A fitted model's guesses for materials that may not exist

[ML-r²SCAN] Mg₂TaC (C2/m, #12): predicted band gap = 0.00 eV
[an ML model of the study of a defect (r2SCAN, against HSE06's band edges)] CaSnTe₂ (P4/mmm, #123), Hᵢ (remark: further charges may be stable): defect's formation energy in mid-gap, under the growth that favours it = 1.68 eV
[ML-HSE06] (100)-oriented Nd₈B₆Se₂S₃O₁₆ surface (C2, #5), from the bulk band edges (remark: 4f levels left out): ionization potential = 5.35 eV
[ML-r2SCAN+rVV10] Mg₄MnS₅ (C2/m, #12): mean electron effective mass = 0.93 electron masses
[ML-r²SCAN] SrY3Cu5Ni3 (Pm): predicted band gap = 0.00 eV
[ML-r2SCAN with HSE06 band edges] FrInS2 (I-42d), Sr on Fr's site (remark: further charges may be stable): transition level above valence band (+1/0) = 2.71 eV
[ML-r2SCAN+D3] amorphous As40Ge15Ta21S24 (remark: a learned potential made the glass): predicted gap without tail states = 1.78 eV
[ML-r2SCAN+rVV10 with HSE06 band edges] VTe₂/1L-Bi₂Se₃ junction (remark: this method failed a lab check): electron barrier = -0.43 eV
[ML-HSE06+SOC] Zn₀.₅Mg₀.₅S₀.₅Se₀.₅–AlₓGa₁₋ₓP (x = 0.6875) heterointerface, pseudomorphic on GaAs(001) (remark: this method failed a lab check): hole barrier from the first layer into the second = -0.98 eV
[ML-r²SCAN] AcNbO₄ (Cmc2₁, #36): formation energy = -3.41 eV per atom
[ML-r2SCAN with HSE06 band edges] RhSi on CdS(10-10) (remark: this method failed a lab check): electron barrier = 0.36 eV
[ML-r²SCAN] ScPd₃/CdSe(0001) Schottky junction: interface energy = 0.21 J/m²
[ML-r²SCAN] face-centered cubic Pt, dilute Ge dopant: heat of solution from its element = -0.72 eV
[ML-r2SCAN+rVV10 with HSE06 band edges] 4H SiC(112̄0)/Mg₃Sb₂(0001) [P3̄m1] heterostructure: valence offset (film less substrate) = -1.01 eV
[ML-HSE06] SrAuSnF7 (Pmmm): electronic permittivity = 2.37
[ML-r2SCAN+rVV10 with HSE06 band edges] VN(100)/1L-TiS₃ junction (remark: this method failed a lab check): electron barrier = 0.11 eV
[ML-r²SCAN] a-SiO₂/a-HfO₂ heterostructure with a ternary oxide interlayer of 75 cation% Ac and 25 cation% W (remark: a learned potential made the glass; this method failed a lab check; the HfO2 is largely crystalline): threshold shift = -0.513 V
[ML-HSE06+SOC] MgSe₁₋ₓTeₓ (x = 0.25)–HgₓCd₁₋ₓS (x = 0.625) heterointerface, pseudomorphic on InAs(001) (remark: this method failed a lab check): electron barrier from the first layer into the second = -1.58 eV
[ML-r2SCAN with HSE06 band edges] HfAl₃/diamond(111) Schottky junction (remark: this method failed a lab check): electron barrier = 4.23 eV
[ML-r²SCAN] Y₄NiAuZn₂ (R3̄m, #166): predicted band gap = 0.00 eV
[ML-r2SCAN+rVV10] bilayer of CrAgP₂S₆ (remark: this method failed a lab check): work of separation = 0.252 J/m²
[ML-r2SCAN+rVV10] ScAlP₂ (P4/nmm, #129): formation energy = -0.94 eV per atom
[ML-r2SCAN+rVV10] P6/mmm YGa2(10-11) on Fd-3m Si(111), fit 3 (remark: this method failed a lab check): work of separation = 2.34 J/m²
[ML-HSE06, on the structure from r2SCAN+U] Rh₁₁VO₁₈ (P3̄, #147): electronic permittivity = 8.6